Surrogate-model predictions

Calculations on the Cl_O-Fe_i complex in A-La2O3 with estimated HSE06 hybrid DFT (remark: shallow levels aren't counted) yield a transition level ε(+4/+3) measured from the VBM of 1.49 eV.
Calculations on the P_Zn-V_O complex in indium gallium zinc oxide InGaZnO4 (P2/m) (ordered arrangement of the alloy atoms) with ML-predicted HSE06 hybrid DFT yield an E_bind (neutral defects, energy released on pairing) of 0.29 eV.
With ML-estimated HSE06 hybrid DFT, we obtain for the Be_i-N_i complex in zincblende GaP (F-43m) an E_bind ((Be_i-N_i)[-1] from Be_i[0] + N_i[-1], energy released on pairing) of 1.06 eV.
Calculations on Re on Ga's site next to S on N's site in wurtzite GaN (P63mc) with ML-HSE06 hybrid DFT (remark: shallow levels aren't counted) yield a transition level ε(+1/0) measured from the VBM of 2.33 eV.
With surrogate HSE06 hybrid DFT, we obtain for the Fe_Al-Re_Al complex in 2H-AlN (remark: shallow levels aren't counted) a transition level ε(+1/0) measured from the VBM of 2.92 eV.
With ML-predicted HSE06 hybrid DFT, we obtain for a vacancy of N next to interstitial Cr in beta-Si3N4 (P63/m) an E_bind ((V_N-Cr_i)[+2] from V_N[+1] + Cr_i[+1], energy released on pairing) of 1.16 eV.
With ML-predicted HSE06 hybrid DFT, we obtain for the Hf_W-Nb_W complex in 2H-WSe2 an E_bind ((Hf_W-Nb_W)[-2] from Hf_W[-1] + Nb_W[-1], energy released on pairing) of -0.49 eV.
Calculations on the Cu_Ti-S_O complex in rutile TiO2 (P4_2/mnm) with ML-predicted HSE06 hybrid DFT yield an E_bind ((Cu_Ti-S_O)[-2] from Cu_Ti[-2] + S_O[0], energy released on pairing) of 0.76 eV.
Calculations on Ga on Si's site next to interstitial vanadium (V, which isn't a vacancy) in diamond cubic Si (Fd-3m) with ML-HSE06 hybrid DFT yield an E_bind ((Ga_Si-vanadium_i)[+1] from Ga_Si[-1] + vanadium_i[+2], energy released on pairing) of 1.1 eV.
Calculations on the Cl_Si-Na_i complex in 4H-SiC with ML-HSE06 hybrid DFT yield an E_bind ((Cl_Si-Na_i)[-1] from Cl_Si[-2] + Na_i[+1], energy released on pairing) of 2.07 eV.
Calculations on In diffusing interstitially in calcium fluoride CaF2 (Fm-3m) (fluorite-type, singly positive) with estimated r2SCAN meta-GGA yield a migration barrier of 1.19 eV.
With surrogate HSE06 hybrid DFT, we obtain for the In_Al-P_Al complex in α-Al2O3 (R-3c) an E_bind (Fermi energy at mid-gap, energy released on pairing) of 0.16 eV.
With ML-HSE06 hybrid DFT, we obtain for B diffusing interstitially in GeO2 (P4_2/mnm) (rutile, singly positive) a migration barrier of 1.64 eV.
Calculations on the Nb_Ga-F_i complex in beta-Ga2O3 with estimated HSE06 hybrid DFT yield an E_bind ((Nb_Ga-F_i)[+1] from Nb_Ga[+2] + F_i[-1], energy released on pairing) of 1.27 eV.
Calculations on Pd diffusing interstitially in yttrium aluminum oxide Y3Al5O12 (Ia-3d) (garnet, net charge 0) with surrogate r2SCAN meta-GGA yield a migration barrier of 0.57 eV.
With ML-predicted HSE06 hybrid DFT, we obtain for Ga on O's site next to Ni on Be's site in wurtzite BeO (P63mc) an E_bind ((Ga_O-Ni_Be)[0] from Ga_O[0] + Ni_Be[0], energy released on pairing) of 2.04 eV.
With ML-estimated r2SCAN meta-GGA, we obtain for Al diffusing interstitially in ZrSiO4 (I4_1/amd) (zircon-type, singly positive) a migration barrier of 1.2 eV.
Calculations on B migration by the interstitial mechanism in Si2N2O (Cmc21) (orthorhombic, charge 0) with ML-r2SCAN meta-GGA yield a migration barrier of 2.07 eV.
Calculations on Lu on Hf's site next to O on Hf's site in monoclinic HfO2 (P21/c) with ML-predicted HSE06 hybrid DFT (remark: shallow levels aren't counted) yield a transition level ε(-2/-3) measured from the VBM of 3.6 eV.
Calculations on the Be_In-Cr_i complex in zincblende InP with estimated HSE06 hybrid DFT yield an E_bind ((Be_In-Cr_i)[0] from Be_In[-1] + Cr_i[+1], energy released on pairing) of 0.68 eV.
With ML-estimated HSE06 hybrid DFT, we obtain for the Sc_Zn-Cl_i complex in sphalerite ZnSe an E_bind ((Sc_Zn-Cl_i)[+1] from Sc_Zn[+1] + Cl_i[0], energy released on pairing) of 0.32 eV.
With ML-HSE06 hybrid DFT, we obtain for the Ga_O-Ge_Si complex in quartz (SiO2) (P3_221) (remark: shallow levels aren't counted) a transition level ε(+3/+2) measured from the VBM of 1.51 eV.
Calculations on Zr on Ti's site next to a vacancy of Sr in tetragonal SrTiO3 (I4/mcm) with surrogate HSE06 hybrid DFT yield an E_bind ((Zr_Ti-V_Sr)[0] from Zr_Ti[0] + V_Sr[0], energy released on pairing) of -0.05 eV.
With estimated HSE06 hybrid DFT, we obtain for Cl on O's site next to Na on La's site in rhombohedral LaAlO3 (R-3c) an E_bind ((Cl_O-Na_La)[-1] from Cl_O[+1] + Na_La[-2], energy released on pairing) of 0.88 eV.